Approximate values from a learned model for materials that may not exist (not first-principles results):

crystal	space group	method	predicted smallest direct gap [eV]
Ru2Mo3Sn2Sr2O18	#58	ML-r2SCAN+U	1.09
ordered K0.25Li0.75Br	#121	ML-r2SCAN+rVV10	5.22
CdRbN	#160	ML-HSE06	1.14
Be4K10O9	#8	ML-r2SCAN	2.98